Machine-learning estimates, not calculations

cubic Li<sub>2</sub>Te(111) on top of cubic InP(111)B
functional: surrogate r2SCAN+rVV10
work of separation (WoS): 0.67 J m⁻²

Pm-3m Ti3AlN(110) on Pm-3m ScPt(111)
functional: surrogate r2SCAN+rVV10
work of separation (WoS): 4.09 J m⁻²

L12 ThRh<sub>3</sub>(110) on top of trigonal HfTe<sub>2</sub>(0001)
functional: surrogate r2SCAN+rVV10
work of separation (WoS): 1.82 J m⁻²

monoclinic TaSe<sub>3</sub>(001) on top of hexagonal close-packed Os(10-11)
functional: surrogate r2SCAN+rVV10
work of separation (WoS): 2.43 J m⁻²

I4/mmm MoSi2(101) on P63/mmc Tl(10-11)
functional: surrogate r2SCAN+rVV10
work of separation (WoS): 1.4 J m⁻²

cubic La(111) on top of orthorhombic Cr<sub>3</sub>C<sub>2</sub>(001)
functional: surrogate r2SCAN+rVV10
work of separation (WoS): 3.06 J m⁻²

cubic Sc<sub>3</sub>InN(110) on top of cubic AlAs(110)
functional: surrogate r2SCAN+rVV10
remark: this method failed a lab check: work of separation
work of separation (WoS): 1.62 J m⁻²

tetragonal Nb<sub>5</sub>Se<sub>4</sub>(100) on top of NaCl-type NdTe(100)
functional: surrogate r2SCAN+rVV10
work of separation (WoS): 0.52 J m⁻²

hexagonal Ta<sub>3</sub>AlC<sub>2</sub>(0001) on top of rhombohedral NiS(11-20)
functional: surrogate r2SCAN+rVV10
work of separation (WoS): 3.88 J m⁻²

face-centered cubic Pb(100) on top of orthorhombic RbO(011)
functional: surrogate r2SCAN+rVV10
remark: this method failed a lab check: work of separation
work of separation (WoS): 0.37 J m⁻²

tetragonal ZrAl<sub>3</sub>(101) on top of tetragonal Tb<sub>2</sub>O<sub>2</sub>Te(103)
functional: surrogate r2SCAN+rVV10
remark: this method failed a lab check: work of separation
work of separation (WoS): 1.78 J m⁻²

α-V<sub>3</sub>S(110) on top of rutile-type IrO<sub>2</sub>(100)
functional: surrogate r2SCAN+rVV10
work of separation (WoS): 4.01 J m⁻²

cubic CdSe(100) on top of tetragonal Ba<sub>2</sub>ZnN<sub>2</sub>(101)
functional: surrogate r2SCAN+rVV10
work of separation (WoS): 0.98 J m⁻²

cubic Ta<sub>3</sub>Al<sub>2</sub>C(100) on top of face-centered cubic Pd(111)
functional: surrogate r2SCAN+rVV10
work of separation (WoS): 4.78 J m⁻²

orthorhombic KCuO<sub>2</sub>(110) on top of orthorhombic Na<sub>2</sub>PtO<sub>2</sub>(011)
functional: surrogate r2SCAN+rVV10
work of separation (WoS): 0.96 J m⁻²

A15 W(100) on top of hexagonal YCu<sub>5</sub>(10-10)
functional: surrogate r2SCAN+rVV10
work of separation (WoS): 3.79 J m⁻²

hexagonal Ru(0001) on top of rhombohedral Ga<sub>2</sub>O<sub>3</sub>(0001)
functional: surrogate r2SCAN+rVV10
remark: this method failed a lab check: work of separation
work of separation (WoS): 1.58 J m⁻²

B32 LiGa(111) on top of cubic CoSi<sub>2</sub>(111)
functional: surrogate r2SCAN+rVV10
work of separation (WoS): 1.68 J m⁻²

hexagonal NiSb(10-10) on top of B2 ThTe(100)
functional: surrogate r2SCAN+rVV10
work of separation (WoS): 3.05 J m⁻²

Pnma IrSi(011) on P6/mmm SrAg5(10-10)
functional: surrogate r2SCAN+rVV10
work of separation (WoS): 2.4 J m⁻²

tetragonal SrWO<sub>4</sub>(101) on top of scheelite-type CaWO<sub>4</sub>(101)
functional: surrogate r2SCAN+rVV10
work of separation (WoS): 1.35 J m⁻²

rhombohedral LiPb(11-20) on top of cubic Si(100)
functional: surrogate r2SCAN+rVV10
remark: this method failed a lab check: work of separation
work of separation (WoS): 1.46 J m⁻²

tetragonal CoSn<sub>2</sub>(100) on top of rhombohedral NdAlO<sub>3</sub>(0001)
functional: surrogate r2SCAN+rVV10
remark: this method failed a lab check: work of separation
work of separation (WoS): 0.62 J m⁻²

F-43m AlSb(110) on Pnma YCrO3(001)
functional: surrogate r2SCAN+rVV10
work of separation (WoS): 1.33 J m⁻²

Fm-3m Cu(100) on I4/mmm CaO2(001)
functional: surrogate r2SCAN+rVV10
remark: this method failed a lab check: work of separation
work of separation (WoS): 3.19 J m⁻²

P63/mmc AuSn(0001) on I4/mmm Pt2Si(100)
functional: surrogate r2SCAN+rVV10
work of separation (WoS): 2.17 J m⁻²

cubic Laves phase YPt<sub>2</sub>(111) on top of tetragonal CdAs<sub>2</sub>(100)
functional: surrogate r2SCAN+rVV10
remark: this method failed a lab check: work of separation
work of separation (WoS): 2.37 J m⁻²

cubic ThN(100) on top of monoclinic InTaO<sub>4</sub>(110)
functional: surrogate r2SCAN+rVV10
remark: this method failed a lab check: work of separation
work of separation (WoS): 2.8 J m⁻²

cubic ScAl<sub>3</sub>(110) on top of orthorhombic Cu<sub>3</sub>Ge(100)
functional: surrogate r2SCAN+rVV10
work of separation (WoS): 2.48 J m⁻²

hexagonal FeSn(20-21) on top of cubic ScS(100)
functional: surrogate r2SCAN+rVV10
work of separation (WoS): 1.09 J m⁻²

α-W(111) on top of TiAl3-type NbGa<sub>3</sub>(001)
functional: surrogate r2SCAN+rVV10
work of separation (WoS): 4.09 J m⁻²

P-3m1 Ta2C(0001) on P63mc GaN(0001)A
functional: surrogate r2SCAN+rVV10
remark: this method failed a lab check: work of separation
work of separation (WoS): 4.75 J m⁻²